Q: What does ML-r2SCAN+rVV10 give for B3H10Br3HgN (space group P21/c)?
A: The Poisson ratio is 0.323.